Machine-learning estimates:

Q: What does ML-r²SCAN give for Ag3Au12In (Pmn2_1, No. 31)?
A: The ε″ (interband, 1.5 eV) is 5.91.

Task: estimate the ML-r2SCAN+rVV10 result for Sr2ZnPd (Pnma, No. 62).
Answer: ε″ (interband, 1.5 eV) 15.5

Task: estimate the ML-r²SCAN result for Bi5Au2 (C2/c, No. 15).
Answer: ε″ (interband, 1.5 eV) 38.3

Q: What does ML-r²SCAN give for Rh2HfGa (Pmm2)?
A: The ε″ (interband, 1.5 eV) is 18.7.

Task: estimate the ML-r²SCAN result for Zr2GaGe3 (Amm2, No. 38).
Answer: ε″ (interband, 1.5 eV) 23.8

Q: What does ML-r²SCAN give for LaMg2In (Pmmn, No. 59)?
A: The ε″ (interband, 1.5 eV) is 31.2.

Task: estimate the ML-r²SCAN result for Li3ThIr3Pd9 (R-3c, No. 167).
Answer: ε″ (interband, 1.5 eV) 29.8

Q: What does ML-r2SCAN+rVV10 give for FeNiGe3Bi3Se16 (C2/m, No. 12)?
A: The ε″ (interband, 1.5 eV) is 9.1.

Task: estimate the ML-r2SCAN+rVV10 result for CoNbTe5 (Cmcm, No. 63).
Answer: ε″ (interband, 1.5 eV) 15.0

Task: estimate the ML-r²SCAN result for Pt8CuB5 (C2/m, No. 12).
Answer: ε″ (interband, 1.5 eV) 23.4

Q: What does ML-r²SCAN give for GaHf4Se8 (F-43m, No. 216)?
A: The ε″ (interband, 1.5 eV) is 3.24.

Q: What does ML-r2SCAN+rVV10 give for La3P2Sb (P-3m1, No. 164)?
A: The ε″ (interband, 1.5 eV) is 8.3.